All results below come from a machine-learned surrogate that estimates what the named method would give; none is a calculation or measurement. Some random noise has been added.

The ML-predicted HSE06 functional places the neutral binding energy (referenced to the two isolated neutral defects, positive if pairing is favoured) for a complex of the As_N substitutional defect and interstitial Mn at nearest-neighbour separation in wurtzite AlN at 0.9 eV.
Modelling C at a site normally held by Si in the first coordination shell of an interstitial Cu atom in SiGe (F-43m) (remark: all defects neutral) with ML-predicted HSE06, one finds that the defect-defect binding energy is 0.17 eV.
If ML-predicted HSE06 is used for a pair of adjacent defects in germanium comprising substitutional Al on the Ge site and a substitutional Sb atom, the resulting association energy (energy released on pairing, with all species neutral) is 1.17 eV.
The ML-predicted HSE06 number for the trapping energy (energy released when the neutral cluster binds one more neutral interstitial) of the complex formed when the W_i defect joins a dopant-vacancy complex of composition Sn4V in silicon is about 1.66 eV.
